## SrTi$_{0.75}$Zr$_{0.25}$O$_3$/Y$_{0.5}$Bi$_{0.5}$Al$_{0.25}$Sc$_{0.75}$O$_3$ interface (substrate: SrTiO$_3$(001))
an ML model of a dielectric-dependent hybrid+SOC results
remark: this method failed a lab check
E$_c$(Y$_{0.5}$Bi$_{0.5}$Al$_{0.25}$Sc$_{0.75}$O$_3$) - E$_c$(SrZr$_{0.25}$Ti$_{0.75}$O$_3$): 1.37 eV

## GaSb/Mg$_{0.875}$Hg$_{0.125}$Se interface (substrate: In$_{0.5625}$Ga$_{0.4375}$As(110))
ML-HSE06+SOC results
remark: this method failed a lab check
E$_c$(Hg$_{0.125}$Mg$_{0.875}$Se) - E$_c$(GaSb): -0.14 eV

## CuMo$_3$S$_4$ in No. 2, (010) slab
ML-RPBE results
RPBE-calculated hydrogen adsorption energy ΔE_H*: 0.12 eV

## Au3Cd2Ge in R-3m, neutral Au vacancy, Au-rich
ML-r2SCAN results
E$_{form}$: 0.53 eV

## amorphous Te45La41Al14 oxide
ML-r²SCAN with HSE06's shift results
remark: a learned potential made the glass; this method failed a lab check
estimated optical band gap (Tauc): 3.86 eV

## CsSrMnAs$_6$ in No. 5
ML-r²SCAN+U+rVV10 results
m$_h$*: 2.13 m_0

## HfZr2Ru6O15 in C2/m
ML-r2SCAN results
ΔH$_f$: -1.92 eV/atom

## 1L Bi$_2$Se$_3$ supported on Co(0001)
ML-r²SCAN+rVV10 with HSE06 band edges results
remark: this method failed a lab check
n-SBH: -0.80 eV

## Ag$_{0.5}$K$_{0.5}$NbO$_3$/BaSnO$_3$ interface (substrate: BiSc$_{0.75}$In$_{0.25}$O$_3$(001))
an ML model of a dielectric-dependent hybrid+SOC results
remark: this method failed a lab check
E$_c$(BaSnO$_3$) - E$_c$(K$_{0.5}$Ag$_{0.5}$NbO$_3$): -0.06 eV

## Co$_5$InSi in No. 123
ML-r2SCAN results
estimated energy gap: 0.00 eV

## AlCo$_6$Te$_{12}$ in No. 12
ML-r2SCAN results
estimated energy gap: 0.00 eV

## amorphous Al52La22Nb19Ti7 oxide
ML-r²SCAN+rVV10 results
remark: a learned potential made the glass
elastic modulus: 107 GPa

## Bi$_2$TeS$_2$ in No. 62
ML-r²SCAN+D4 results
bulk modulus B: 24.9 GPa

## Li$_4$MgAl$_8$Zn$_3$Ga$_4$N$_{16}$ in No. 1
ML-HSE06 results
estimated energy gap: 4.09 eV

## CdClF in P-1
ML-r2SCAN results
ΔH$_f$: -1.93 eV/atom

## film of orthorhombic K$_2$S$_3$(110) on cubic BaO(100), fit 2
ML-r²SCAN+rVV10 results
remark: this method failed a lab check
ideal work of separation: 0.29 J/m2